Estimated by a model fitted to DFT

Task: estimate the surrogate r²SCAN+rVV10 result for the Ca (111)/diamond-structured C (110) interface (remark: this method failed its lab check).
Answer: interfacial work of separation 3.07 J m-2

Q: What does surrogate r²SCAN+rVV10 give for cubic ZrRh3 (110)/fluorite-type NiSi2 (110)?
A: The interfacial work of separation is 4.47 J m-2.

Q: What does surrogate r²SCAN+rVV10 give for tetragonal Zr2Ni (211)/rhombohedral RbLuSe2 (0001) (remark: this method failed a lab check: work of separation)?
A: The interfacial work of separation is 0.33 J m-2.

Q: What does surrogate r²SCAN+rVV10 give for cubic ZrC (100)/P-AuBr (001) (remark: this method failed a lab check: work of separation)?
A: The interfacial work of separation is 0.49 J m-2.

Task: estimate the surrogate r²SCAN+rVV10 result for orthorhombic Pb3O4 (110)/trigonal Li2CeP2 (0001).
Answer: interfacial work of separation 0.75 J m-2

Q: What does surrogate r²SCAN+rVV10 give for P63/mmc AuSn(0001) on P6/mmm YB2(11-20)?
A: The interfacial work of separation is 2.67 J m-2.

Q: What does surrogate r²SCAN+rVV10 give for tetragonal Ti3Ge (101)/hexagonal WSe2 (0001) (remark: this method failed a lab check: work of separation)?
A: The interfacial work of separation is 0.96 J m-2.

Q: What does surrogate r²SCAN+rVV10 give for CaFe2O4-type SrIn2O4 (001)/ε-GaSe (0001)?
A: The interfacial work of separation is 0.43 J m-2.

Q: What does surrogate r²SCAN+rVV10 give for cubic FeNi3 (110)/CaFe2O4-type SrY2O4 (001) (remark: this method failed a lab check: work of separation)?
A: The interfacial work of separation is 1.71 J m-2.

Task: estimate the surrogate r²SCAN+rVV10 result for fcc Al (110)/half-Heusler LiZnN (100) (remark: this method failed a lab check: work of separation).
Answer: interfacial work of separation 1.78 J m-2

Task: estimate the surrogate r²SCAN+rVV10 result for tetragonal AgTaF6 (001)/cubic LiCl (100).
Answer: interfacial work of separation 0.51 J m-2

Task: estimate the surrogate r²SCAN+rVV10 result for hexagonal LiPd (0001)/rhombohedral RbYS2 (0001) (remark: this method failed a lab check: work of separation).
Answer: interfacial work of separation 0.38 J m-2